Surrogate-model predictions

Q: What does ML-estimated r2SCAN give for migration of interstitial Cr in SiGe [F-43m] (ordered zinc-blende, charge 0)?
A: The migration enthalpy is 1.03 eV.

Q: What does ML-predicted HSE06 give for the N_C-Se_Si complex in 4H-SiC [P63mc] (remark: shallow levels aren't counted)?
A: The transition level above valence band (+2/+1) is 0.91 eV.

Q: What does estimated HSE06 give for a nearest-neighbor pair of a Ca atom occupying a Be site and a C_O substitution in wurtzite BeO?
A: The charge-conserving binding energy for C_O(-1) + Ca_Be(0) → C_O–Ca_Be(-1) is 0.66 eV.

Q: What does ML-predicted HSE06 give for a vacant O site paired with an extra, interstitial Fe atom in theta-Al2O3 [C2/m]?
A: The E_B (neutral) is 0.9 eV.

Task: estimate the estimated HSE06 result for a nearest-neighbor pair of an extra, interstitial Ni atom and an extra, interstitial H atom in antiferrodistortive SrTiO3.
Answer: association energy for H_i(+1) + Ni_i(+2) → H_i–Ni_i(+3) -0.01 eV

Task: estimate the estimated HSE06 result for a Fe_Hf substitution next to a W_Hf substitution in Hf0.5Zr0.5O2 in hafnia's polar orthorhombic form, with Hf and Zr in alternate (001) planes.
Answer: binding energy (positive if they attract) (Fe_Hf(-2) + W_Hf(0) → Fe_Hf–W_Hf(-2)) 0.08 eV

Task: estimate the ML-predicted hybrid DFT (HSE06) result for a complex of a substitutional O dopant and a substitutional vanadium dopant in C [Fd-3m] (remark: shallow levels aren't counted).
Answer: transition level ε(1+/2+) measured from the VBM 0.27 eV

Q: What does ML-predicted HSE06 give for an extra O atom between lattice sites and an extra Hf atom between lattice sites side by side in monoclinic HfO2?
A: The association energy for Hf_i(-1) + O_i(-2) → Hf_i–O_i(-3) is 0.15 eV.